Rough figures, taken from calculations and perturbed at random

crystal & symmetry & system & method & remark & result \\
\hline
quartz (SiO$_2$) & P3$_2$21, No. 154 & complex of N at the O position and a vacancy on the O sublattice & approximate HSE & N_O–v_O(+1) has rearranged away from the named sites & binding energy (positive if they attract) (N_O(0) + v_O(+1) → N_O–v_O(+1)) 3.9 eV \\
corundum (Al$_2$O$_3$) & - & complex of Hf at the Al position and a H interstitial defect & approximate HSE & - & binding energy (positive if they attract) (Hf_Al(-1) + H_i(-1) → Hf_Al–H_i(-2)) 0.67 eV \\
β-Ga2O3 & C2/m & Si on Ga's site next to Zn on Ga's site & approximate HSE & - & binding energy (positive if they attract) (between neutral defects) 3.65 eV \\
ferroelectric orthorhombic HfO$_2$ & - & complex of F at the O position and Ti at the Hf position & approximate HSE & - & binding energy (positive if they attract) (F_O(+1) + Ti_Hf(+1) → F_O–Ti_Hf(+2)) 0.06 eV \\